Properties predicted by machine learning for real and hypothetical materials (not first-principles results)

ML-r2SCAN+rVV10 with HSE06 band edges gives a Ca₄Bi₂O (001) [I4/mmm]/Ba₂ZrS₄ (001) [I4/mmm] junction a valence band lineup (Ca₄Bi₂O measured from Ba₂ZrS₄) of 2.18 eV.

ML-r2SCAN+rVV10 with HSE06 band edges predicts that a Si₂N₂O (010) [Cmc2₁]/YAlO₃ (110) [Pnma] junction has a valence band lineup (Si₂N₂O measured from YAlO₃) of 1.61 eV.

ML-r2SCAN+rVV10 with HSE06 band edges predicts that a MnO₂ (110) [P4₂/mnm]/HgCdTe₂ (001) [P4̄m2] [zincblende (100)] junction has a valence band lineup (MnO₂ measured from HgCdTe₂) of -1.48 eV.

ML-r2SCAN+rVV10 with HSE06 band edges gives an YCuS₂ (001) [Pnma]/PbTe (100) [Fm3̄m] junction a valence band lineup (YCuS₂ measured from PbTe) of -1.21 eV.

ML-r2SCAN+rVV10 with HSE06 band edges predicts that a PbF₂ (111) [Fm3̄m]/Pb₃O₄ (110) [Pbam] junction has a valence band lineup (PbF₂ measured from Pb₃O₄) of -1.58 eV.

ML-r2SCAN+rVV10 with HSE06 band edges gives a ScCl₃ (0001) [R3̄]/TbVO₄ (100) [I4₁/amd] junction (remark: 4f levels left out) a valence band lineup (ScCl₃ measured from TbVO₄) of -0.35 eV.

ML-r2SCAN+rVV10 with HSE06 band edges gives a LiZnN (110) [F4̄3m]/PbZrO₃ (001) [Pbam] junction a valence band lineup (LiZnN measured from PbZrO₃) of 1.44 eV.

ML-r2SCAN+rVV10 with HSE06 band edges predicts that Pm-3m BaSnO3(110) on Fm-3m MgSe(100) has a valence band lineup (BaSnO₃ measured from MgSe) of -2.54 eV.

ML-r2SCAN+rVV10 with HSE06 band edges predicts that a LaSeF (0001) [P6₃/mmc]/Ga₂AsP (100) [P4̄m2] [zincblende (110)] junction has a valence band lineup (LaSeF measured from Ga₂AsP) of -0.84 eV.

ML-r2SCAN+rVV10 with HSE06 band edges gives a LaGaO₃ (110) [Pnma]/Bi₂Al₄O₉ (010) [Pbam] junction a valence band lineup (LaGaO₃ measured from Bi₂Al₄O₉) of -0.34 eV.

ML-r2SCAN+rVV10 with HSE06 band edges predicts that a SiO₂ (101̄0) [P3₂21]/AgCu₂PS₄ (010) [Pmn2₁] junction has a valence band lineup (SiO₂ measured from AgCu₂PS₄) of -3.45 eV.

ML-r2SCAN+rVV10 with HSE06 band edges predicts that P-3m1 SrMg2Sb2(10-11) on Pnma SnSe(100), fit 2 has a valence band lineup (SrMg₂Sb₂ measured from SnSe) of 0.51 eV.

ML-r2SCAN+rVV10 with HSE06 band edges predicts that a ScAl₃N₄ (010) [Cm] [wurtzite (11-20)]/Si (110) [Fd3̄m] junction, fit 2 has a valence band lineup (ScAl₃N₄ measured from Si) of -2.66 eV.

ML-r2SCAN+rVV10 with HSE06 band edges gives a KSmS₂ (101̄4) [R3̄m]/Sr₂TiO₄ (001) [I4/mmm] junction (remark: 4f levels left out) a valence band lineup (KSmS₂ measured from Sr₂TiO₄) of 1.23 eV.

ML-r2SCAN+rVV10 with HSE06 band edges gives a BeO (0001)A [P6₃mc]/Bi₂O₂Se (103) [I4/mmm] junction a valence band lineup (BeO measured from Bi₂O₂Se) of -2.70 eV.

ML-r2SCAN+rVV10 with HSE06 band edges predicts that a GaP (110) [F4̄3m]/NaScO₂ (0001) [R3̄m] junction has a valence band lineup (GaP measured from NaScO₂) of -0.90 eV.

ML-r2SCAN+rVV10 with HSE06 band edges predicts that a MgGeP₂ (101) [I4̄2d]/GeTe (100) [Fm3̄m] junction, fit 3 has a valence band lineup (MgGeP₂ measured from GeTe) of -1.16 eV.

ML-r2SCAN+rVV10 with HSE06 band edges gives a Zr₃GeO₈ (001) [I4̄2m]/ThO₂ (110) [Fm3̄m] junction a valence band lineup (Zr₃GeO₈ measured from ThO₂) of -0.63 eV.

ML-r2SCAN+rVV10 with HSE06 band edges gives a SnS₂ (0001) [P3̄m1]/Ba₂ZrO₄ (001) [I4/mmm] junction a valence band lineup (SnS₂ measured from Ba₂ZrO₄) of -1.27 eV.

ML-r2SCAN+rVV10 with HSE06 band edges predicts that a Sb₂Se₃ (100) [Pnma]/SiC (100) [F4̄3m] junction has a valence band lineup (Sb₂Se₃ measured from SiC) of 1.15 eV.

ML-r2SCAN+rVV10 with HSE06 band edges predicts that a TlSbTe₂ (0001) [R3̄m]/ZrGeTe₄ (010) [Cmc2₁] junction has a valence band lineup (TlSbTe₂ measured from ZrGeTe₄) of 0.41 eV.

ML-r2SCAN+rVV10 with HSE06 band edges predicts that F-43m TaRuSb(110) on Fm-3m RbBr(100) has a valence band lineup (TaRuSb measured from RbBr) of 3.78 eV.

ML-r2SCAN+rVV10 with HSE06 band edges predicts that a BaMg₂As₂ (101̄1) [P3̄m1]/Ge (100) [Fd3̄m] junction has a valence band lineup (BaMg₂As₂ measured from Ge) of -0.89 eV.

ML-r2SCAN+rVV10 with HSE06 band edges predicts that a NaHoS₂ (101̄4) [R3̄m]/BaPdS₂ (110) [Cmcm] junction (remark: 4f levels left out) has a valence band lineup (NaHoS₂ measured from BaPdS₂) of -0.90 eV.

ML-r2SCAN+rVV10 with HSE06 band edges predicts that P42/nmc Zn3P2(001) on Cmcm Sr3Sn2O7(100) has a valence band lineup (Zn₃P₂ measured from Sr₃Sn₂O₇) of 3.52 eV.

ML-r2SCAN+rVV10 with HSE06 band edges gives a HgF₂ (111) [Fm3̄m]/BeS (110) [F4̄3m] junction a valence band lineup (HgF₂ measured from BeS) of -1.66 eV.

ML-r2SCAN+rVV10 with HSE06 band edges gives an As₂O₅ (100) [P2₁2₁2₁]/AlN (101̄0) [P6₃mc] junction a valence band lineup (As₂O₅ measured from AlN) of -1.58 eV.

ML-r2SCAN+rVV10 with HSE06 band edges gives Cmcm Al2TiO5(010) on Cmce BaB2Se6(001) a valence band lineup (Al₂TiO₅ measured from BaB₂Se₆) of -3.04 eV.

ML-r2SCAN+rVV10 with HSE06 band edges predicts that a K₂Te (111) [Fm3̄m]/HfS₂ (0001) [P3̄m1] junction has a valence band lineup (K₂Te measured from HfS₂) of 1.36 eV.

ML-r2SCAN+rVV10 with HSE06 band edges predicts that a V₂O₅ (001) [P2₁/m]/ZnO (112̄0) [P6₃mc] junction has a valence band lineup (V₂O₅ measured from ZnO) of -1.98 eV.

ML-r2SCAN+rVV10 with HSE06 band edges gives a SrZn₂As₂ (101̄1) [P3̄m1]/PbTiO₃ (110) [Pm3̄m] junction, fit 2 a valence band lineup (SrZn₂As₂ measured from PbTiO₃) of 2.64 eV.

ML-r2SCAN+rVV10 with HSE06 band edges gives a LiBr (100) [Fm3̄m]/ScTaO₄ (110) [P2/c] junction a valence band lineup (LiBr measured from ScTaO₄) of 1.42 eV.